Values estimated by a neural network for possibly hypothetical materials (not first-principles results).

* Ca3GeF2 (Pnma): ML-HSE06 predicted band gap 1.18 eV
* monolayer arsenene on Fe(100): ML-r²SCAN+rVV10 with HSE06 band edges (remark: this method failed a lab check) E_c − E_F at the interface 0.86 eV
* pyroxene-type BiGaO3 (001)/monoclinic SrAl4O7 (110) interface: ML-r²SCAN+rVV10 (remark: this method failed a lab check) work of separation 1.80 J/m²
* interface between crystalline W3AlC4 and amorphous Al2O3: ML-r2SCAN (remark: a learned potential made the glass; this method failed a lab check) eWF 4.05 eV
* AlCa (Pm-3m): ML-PBEsol bulk resistivity at room temperature 15.4 μΩ-cm
* MnFeHfN3 (R-3m), (10-17) surface, from the bulk band edges: ML-HSE06 E_vac − E_VBM 4.61 eV
* Ga3Ca2Ba2 (C2/m): ML-r2SCAN formation energy per atom -0.37 eV per atom
* Al4Cu3Mg (P4/mmm): ML-r2SCAN bulk modulus B_0 101 GPa
* hexagonal Zr (0001)/orthorhombic MoP2 (111) interface: ML-r²SCAN+rVV10 (remark: this method failed a lab check) work of separation 4.06 J/m²
* Zr3MgLi4N6 (P3m1), neutral N vacancy, N-rich: ML-r2SCAN formation enthalpy 4.03 eV
* InPr5Y6 (C2/m), (40-3) surface: ML-r2SCAN WF 3.23 eV
* Rb3Sb (0001) (P63/mmc): ML-r2SCAN E_vac − E_VBM 2.03 eV